Estimates, from a fitted model

Each compound, then its ML-estimated work function [electronvolts]
Cs0.99Rb0.01Fe2As2: 1.3
La0.3Ba0.7B6: 2.7
KCoAs: 1.6
Bi2SeBr4: 5.1
La0.08Ca0.92B6: 2.9